A fitted model's guesses for possibly hypothetical materials

With ML-r2SCAN, we obtain for AgEuMnS₃ (No. 12) a formation energy from the elements of -1.23 eV atom⁻¹.

With ML-r2SCAN, we obtain for ordered Ag₃Al₀.₇₅In₀.₂₅ (No. 123) a plasma frequency of 7.85 eV.

With ML-r2SCAN, we obtain for YMg₂Zn₂ (No. 139) a formation energy from the elements of -0.23 eV atom⁻¹.

With an ML model of a learned potential, we obtain for amorphous Si55Sr30Al15 oxide a dens. of 3.08 g cm⁻³.

With an ML model of a dielectric-dependent hybrid with spin–orbit coupling, we obtain for a BiGaO₃/NaTaO₃ heterostructure grown on Ca₀.₅Pb₀.₅Zr₀.₅Ge₀.₅O₃(001) (remark: this method failed a lab check) a valence band lineup (first layer measured from the second layer) of 1.03 eV.

Calculations on GdGaO₃(001)/NiO(100) with ML-r2SCAN+rVV10 with HSE06 band edges (remark: 4f levels left out) yield a valence band lineup (film measured from the substrate) of -1.39 eV.

With ML-r2SCAN+rVV10, we obtain for Pu₆Te₅WI₇ (No. 166) a shear modulus of 11.2 GPa.

With ML-r2SCAN, we obtain for the (201) face of Li₂Hg₈In₃ (No. 65) an electron work function of 3.93 eV.

With ML-HSE06 with spin–orbit coupling, we obtain for an In₀.₁₂₅Al₀.₆₈₇₅Ga₀.₁₈₇₅As₀.₅₆₂₅P₀.₄₃₇₅/In₀.₁₂₅Ga₀.₈₇₅As₀.₈₁₂₅P₀.₁₈₇₅ heterostructure grown on In₀.₂₅Ga₀.₇₅As(110) (remark: this method failed a lab check) a valence band lineup (first layer measured from the second layer) of -0.46 eV.

Calculations on Sc₁₀ZrO₂N₁₀ (No. 12) with ML-r2SCAN+U yield a shear modulus of 156 GPa.

Calculations on HoTeF (R-3m) (at 300 K) with ML-r2SCAN yield an isotopically pure κph of 3.13 W/(m K).

Calculations on LiAlVGe3S11 (I-4) with ML-HSEsol yield a predicted electronic band gap of 1.64 eV.

With ML-r2SCAN+rVV10 with HSE06 band edges, we obtain for V(110)/SnO2-terminated cubic perovskite-type BaSnO₃(001) an Ec − EF at the interface of -0.72 eV.

With ML-r2SCAN with HSE06's shift, we obtain for amorphous Nb94Ba6 oxide (remark: a learned potential made the glass; this method failed a lab check) a predicted optical band gap (Tauc) of 4.16 eV.

With ML-r2SCAN with hybrid band edges, we obtain for a single-layer WSe₂ channel with an a-B₀.₇Mg₀.₃O₁.₁₆N₀.₁₃ dielectric (remark: a learned potential made the glass; this method failed a lab check) an electron barrier height of 2.49 eV.

With ML-r2SCAN, we obtain for amorphous Fe35Ni28B37 (remark: a learned potential made the glass; the modulus is about 15% above a fully relaxed glass's) an E of 193 GPa.

With ML-r2SCAN+rVV10 with HSE06 band edges, we obtain for RbIO₃(11-20)/Sb₂Se₃(100) a valence band lineup (film measured from the substrate) of -1.33 eV.

Calculations on a Pt₃Sn(111) contact to single-layer Bi₂Te₃ with ML-r2SCAN+rVV10 with HSE06 band edges (remark: this method failed a lab check) yield an Ec − EF at the interface of -0.49 eV.

Calculations on the v_O× defect in CaZn₃As₄O₁₄ (No. 4) (O-rich conditions) with ML-r2SCAN yield a formation energy of 1.94 eV.

With ML-r2SCAN+rVV10, we obtain for the (110) surface of SrAuZn2In (I4mm) a γ_surf of 0.97 J/m^2.

Calculations on an AlAs₀.₀₆₂₅Sb₀.₉₃₇₅/Al₀.₀₆₂₅Ga₀.₉₃₇₅Sb heterostructure grown on GaSb(001) with ML-HSE06 with spin–orbit coupling (remark: this method failed a lab check) yield a valence band lineup (first layer measured from the second layer) of -0.46 eV.

With ML-r2SCAN, we obtain for the (112) surface of PrGaO3 (Pnma) a γ_surf of 1.34 J/m^2.

Calculations on a dilute Ta solute in Nb (Pm-3n) with ML-r2SCAN yield a ΔH_sol (elemental solute reference) of 0.08 eV.

With ML-r2SCAN+rVV10 on a learned potential's paths, we obtain for Pᵢ diffusion in Pr₂Ni₇P₄ (No. 31) (path: the easiest) a migration energy of 1.10 eV.

Calculations on YGa₂(0001) on a HfS₃(001) substrate with ML-r2SCAN+rVV10 with HSE06 band edges (remark: this method failed a lab check) yield an Ec − EF at the interface of -0.07 eV.

With ML-HSE06 with spin–orbit coupling, we obtain for Hg0.3125Zn0.6875S0.3125Se0.6875/GaAs0.3125P0.4375Sb0.25 on Si(001) (remark: this method failed a lab check) a conduction band lineup (second layer measured from the first layer) of 0.67 eV.

Calculations on NbZnAl (No. 74) with ML-r2SCAN yield an intrinsic resistivity at 300 K of 25.3 uOhm cm.

Calculations on Rb₂HAsTe₄·2H₂O (No. 14) with ML-r2SCAN yield a hole effective mass of 1.25 m0.

Calculations on Na(110)/matlockite-type LaOBr(001) with ML-r2SCAN+rVV10 (remark: this method failed a lab check) yield a work of interfacial separation per unit area of 0.20 J/m^2.

Calculations on K₂As₃ (No. 69) with ML-r2SCAN+rVV10 yield a static dielectric constant κ of 8.2.

Calculations on amorphous Ge53Te22Se25 with an ML model of a learned potential yield a dens. of 4.99 g cm⁻³.

Calculations on amorphous Ge₂₅Si₂₁Te₂₆S₂₈ (at.%) with ML-r2SCAN with HSE06's shift (remark: a learned potential made the glass; this method failed a lab check) yield a predicted optical band gap (Tauc) of 1.02 eV.